Approximate values from a learned model for materials that may not exist

ML-DFT (r2SCAN) gives Ba4Ca2NdAgHf8O24 (Pmm2) a high-frequency dielectric constant of 4.3.

ML-hybrid DFT (HSE06) predicts that CsLi2TlTiO4 (#1) has a predicted VBM–CBM gap of 4.3 eV.

ML-DFT (r2SCAN) predicts that Au2Pb on CdTe(110) has an interfacial energy per unit area (γ_int) of 0.3 J m⁻².

ML-r2SCAN with HSE06's shift gives amorphous Ti57Zr43 oxide (remark: a learned potential made the glass; this method failed a lab check) a predicted Tauc band gap of 4.2 eV.